Crystal & Symmetry & Functional & Color coordinate L* \\
\hline
rhombohedral Sc$_{9}$Se$_{10}$S$_{3}$ & R3m, no. 160 & ML-r²SCAN+rVV10 & 62.0 \\
tetragonal ZnNi$_{2}$CoN & P4/mmm, no. 123 & ML-DFT (r2SCAN) & 69.7 \\
monoclinic Al$_{9}$Zr$_{4}$B$_{2}$TeC$_{3}$ & C2, no. 5 & ML-DFT (r2SCAN) & 75.5 \\
tetragonal Sc$_{2}$Ir$_{5}$SiMn$_{2}$ & P4/mbm, no. 127 & ML-DFT (r2SCAN) & 76.8 \\
orthorhombic Pd$_{2}$IrSc$_{5}$ & Pbam, no. 55 & ML-DFT (r2SCAN) & 74.0 \\
orthorhombic Mo$_{8}$V$_{3}$Nb & Cmmm, no. 65 & ML-DFT (r2SCAN) & 81.4 \\
GaFe4Co9Ge6 & P-3m1 & ML-DFT (r2SCAN) & 77.6 \\
cubic Ni$_{5}$Sc & F$\bar{4}$3m, no. 216 & ML-DFT (r2SCAN) & 83.2 \\
monoclinic GaAlMg$_{4}$ & C2/m, no. 12 & ML-DFT (r2SCAN) & 93.4 \\
orthorhombic Pt$_{2}$InPd$_{3}$ & Cmcm, no. 63 & ML-DFT (r2SCAN) & 84.0 \\
rhombohedral HfYAs$_{2}$ & R$\bar{3}$m, no. 166 & ML-DFT (r2SCAN) & 64.1 \\
tetragonal MgZn$_{2}$Hf$_{3}$ & P4/mmm, no. 123 & ML-DFT (r2SCAN) & 80.2 \\
tetragonal Zn$_{2}$PtV$_{5}$ & P$\bar{4}$m2, no. 115 & ML-DFT (r2SCAN) & 82.9 \\
tetragonal Pt$_{3}$Ti$_{4}$ & I4/mmm, no. 139 & ML-DFT (r2SCAN) & 80.4 \\
monoclinic MoZrGa$_{4}$ & C2/m, no. 12 & ML-DFT (r2SCAN) & 77.6 \\
Au2CuIn & P4/mmm & ML-DFT (r2SCAN) & 87.0 \\